Co3Np2S2 (R-3m)
functional: ML-r²SCAN
remark: without LO-TO splitting
top optical phonon: 338 cm⁻¹

SrTi3Te6Mo3 (P6_3/mmc, no. 194), (21-30) slab
functional: ML-r²SCAN
work function: 3.96 eV

glassy W27.9B4.9O19.5N47.7
functional: ML-r²SCAN
remark: a learned potential made the glass
static dielectric constant: 18.3

RhBiS (P2_13, no. 198), hydrogen interstitial
functional: ML-DD-RSH-CAM
remark: further charges may be stable
transition level above valence band (+1/0): 0.80 eV

OsMgO4 (I4_1md, no. 109), neutral oxygen vacancy, O-rich chemical potentials
functional: ML-r²SCAN
defect formation energy: 2.94 eV

SmLuO2S (Cmcm, no. 63), (130) slab
functional: ML-r²SCAN
remark: 4f levels left out
ionization potential: 4.83 eV

FeLi2F4 (R-3m, no. 166)
functional: ML-r2SCAN+U
remark: without LO-TO splitting
top optical phonon: 530 cm⁻¹

HfS2 (R-3m, no. 166), hafnium-site calcium
functional: ML-r2SCAN+rVV10 with HSE06 band edges
remark: further charges may be stable
transition level above valence band (0/-1): 0.17 eV

Cs11Sb5S3O25 (R-3, no. 148)
functional: ML-r2SCAN+rVV10
bulk modulus: 24.0 GPa

glassy Si24.9Y7.4La2.8O65
functional: an ML model of a learned potential
density: 3.17 g/cm³

Hf2Ba3Se7 (I4/mmm, no. 139), (100) slab, from the bulk band edges
functional: ML-r2SCAN+rVV10
ionization potential: 4.87 eV

CuCo3Fe2 (P-3m1, no. 164), (10-14) slab
functional: an ML model of the study of adsorption in HSE06+D4 (starting from r2SCAN's structures)
adsorption energy of H by HSE06+D4: -0.80 eV

Au (111)/NbN (110) interface
functional: ML-r2SCAN+rVV10
remark: this method failed a lab check
work of separation: 2.49 J/m²

AlBe2PN4 (Pc, no. 7)
functional: ML-r2SCAN+rVV10
mean electron mass: 0.63 electron masses

ZnLi4Ge2TeSe6 (Cc, no. 9)
functional: ML-r2SCAN+rVV10
hole mass: 1.08 m_e

glassy Hf36Nb1.1O39N23.9
functional: ML-r2SCAN+rVV10
remark: a learned potential made the glass
formation energy: -2.91 eV/atom